# Properties predicted by machine learning for possibly hypothetical materials

Compound & Theory & Remark & Formation energy per atom [eV atom⁻¹] \\
\hline
amorphous Sb10As5Ga5S80 & ML-r2SCAN+D3 & a learned potential made the glass & -0.06 \\
amorphous Al79Sr13Si8 oxide & ML-r2SCAN meta-GGA & a learned potential made the glass & -3.16 \\